{"formula": "RbNdSe₂(101̄1) (R3̄m) deposited on SnO₂(110) (P4₂/mnm)", "xc": "ML-r2SCAN+rVV10", "interfacial dipole [eV]": -2.04}